{"formula": "glassy Hf0.8Nb0.16Si0.04O2.08", "xc": "ML-r2SCAN+rVV10", "remark": "a learned potential made the glass", "Young's modulus [GPa]": 135}
{"formula": "glassy Bi0.64Nb0.3Ge0.06O1.83", "xc": "ML-r2SCAN+rVV10", "remark": "a learned potential made the glass", "formation energy [eV/atom]": -1.94}
{"formula": "interface of Al0.0625Ga0.9375As0.8125P0.1875 with In0.125Al0.1875Ga0.6875As, strained to GaAs (001)", "xc": "ML-HSE06 + SOC", "remark": "this method failed a lab check", "hole barrier from the first layer into the second [eV]": -0.04}
{"formula": "BaTi2O5(001) on cubic GaN(110)", "xc": "ML-r2SCAN+rVV10", "remark": "this method failed a lab check", "work of separation [J/m²]": 1.05}
{"formula": "hafnium pentatelluride (HfTe5)", "sg": "Cmcm", "xc": "ML-r2SCAN+D4", "formation energy [eV/atom]": -0.51}
{"formula": "GaAgTeSe", "sg": "Cc", "xc": "ML-HSE06 + SOC", "hole mass [m_e]": 0.40}
{"formula": "1L-HfS2 in contact with Tl(0001)", "xc": "ML-r2SCAN+rVV10 with HSE06 band edges", "remark": "this method failed a lab check", "electron barrier [eV]": 0.23}
{"formula": "Hf2N2Se", "sg": "Immm", "case": "Se and Hf on each other's sites, charge: 0", "xc": "ML-r2SCAN", "energy to exchange two nearby atoms [eV]": 9.40}